Ni(001) on top of ZrSi(210); ML-r2SCAN+rVV10 (remark: this method failed a lab check); work of separation W$_{sep}$: 4.08 J m-2
GaNiHf (#194); ML-DFT-r2SCAN; r2SCAN plasma frequency: 5.02 eV
melt-quenched amorphous Si–Al–O–N (25.7 at.% Si, 13.8 at.% Al, 37.5 at.% O and 23 at.% N); ML-r2SCAN+rVV10 (remark: a learned potential made the glass); formation energy: -2.24 eV per atom
P42/mnm RuO2(110) on P42/mnm ZnSb2O6(100); ML-r2SCAN+rVV10 with HSE06 band edges (remark: this method failed a lab check); n-type Schottky barrier: 0.31 eV
Ca$_5$Rb$_2$Cs$_3$Br$_{15}$ (#62); ML-r2SCAN+rVV10; average electron effective mass: 0.41 m_0
tetragonal HfO$_2$(100) on tetragonal CaHI(001); ML-r2SCAN+rVV10 with HSE06 band edges; valence band offset of the film with respect to the substrate: -0.14 eV
InSiSe3 (P1); ML-G0W0 with spin-orbit coupling; predicted electronic band gap: 2.12 eV
In(101) on top of BaWO$_4$(001); ML-r2SCAN+rVV10 with HSE06 band edges; n-type Schottky barrier: 1.84 eV
Ti$_2$HfLi$_9$N$_7$ (#146); ML-HSE06 with spin-orbit coupling where it matters, averaged at 300 K, over all directions; HSE06 mean hole effective mass m$_h$*: 1.67 m_0
AlSc$_8$C$_4$ (#87), Vac$_{\mathrm{Sc}}^{0}$ defect, scandium chemical potential at its upper limit; ML-DFT-r2SCAN; E$_f$: 3.14 eV
Ir$_2$BaC (#123); ML-DFT-r2SCAN; incompressibility: 129 GPa
β-(Al$_{0.75}$Ga$_{0.25}$)$_2$O$_3$/β-Ga$_2$O$_3$ heterostructure, strained to β-Ga$_2$O$_3$ (010); an ML model of a dielectric-dependent hybrid with spin–orbit coupling (remark: this method failed a lab check); valence band offset of the first layer with respect to the second layer: -0.12 eV